# Estimates from a network trained on simulations (not simulated directly)

1. Si0.75Ge0.125Sn0.125/Ge0.5Si0.5, strained to Si (001): ML-HSE06+SOC (remark: this method failed a lab check) conduction band lineup (second layer measured from the first layer) 0.17 eV
2. Mg2Rh3Al (P-3m1): ML-r2SCAN shear elastic modulus 85 GPa
3. Mo2C (P-3m1), molybdenum vacancy (Va_Mo) diffusion, path: the easiest: ML-r2SCAN on a learned potential's paths activation energy for migration 2.42 eV
4. Hf5Ge3 in contact with SiGe (110): ML-r2SCAN with HSE06 band edges (remark: this method failed a lab check) Schottky barrier to the conduction band 0.58 eV
5. ZrCoBi (100) [F-43m] covered by SrS (100) [Fm-3m], lattice match 3: ML-r2SCAN+rVV10 (remark: this method failed a lab check) W_sep 1.23 J/m2
6. BiY3Li4F16 (P-4): ML-r2SCAN ε∞ 2.44
7. BeSO4 (Pmn21): ML-HSE06 estimated band gap 8.86 eV
8. monolayer SnO on IrO2(110): ML-r2SCAN+rVV10 with HSE06 band edges (remark: this method failed a lab check) Schottky barrier to the conduction band 2.24 eV
9. P21/c MoO2(100) on P42/nmc HgI2(001): ML-r2SCAN+rVV10 with HSE06 band edges (remark: this method failed a lab check) Schottky barrier to the conduction band 0.05 eV
10. Ga0.625In0.375As/In0.875Ga0.125As0.6875P0.3125, strained to InP (110): ML-HSE06+SOC (remark: this method failed a lab check) valence band lineup (first layer measured from the second layer) 0.07 eV
11. R32 Ni3Se2(01-12) on R-3m NaInSe2(10-14): ML-r2SCAN+rVV10 (remark: this method failed a lab check) W_sep 0.64 J/m2
12. PbSnO3/Bi0.5La0.5LuO3, strained to LaSc0.25In0.75O3 (001): an ML model of a dielectric-dependent hybrid+SOC (remark: this method failed a lab check) valence band lineup (first layer measured from the second layer) -0.37 eV
13. 1L-PbI2 contacted by Bi (01-12): ML-r2SCAN+rVV10 with HSE06 band edges (remark: this method failed a lab check) Schottky barrier to the conduction band -0.09 eV
14. Al4HgSiP6 (I212121): ML-r2SCAN formation energy per atom -0.50 eV per atom
15. SnHfCo2O6 (Ima2): ML-r2SCAN+U bulk elastic modulus 175 GPa
16. double-layer FeI2: ML-r2SCAN+rVV10 (remark: this method failed a lab check) work of separation W_sep 0.216 J/m2